## AuPuO5 (P-1), (001) slab
ML-r²SCAN results
surface energy: 0.26 J/m^2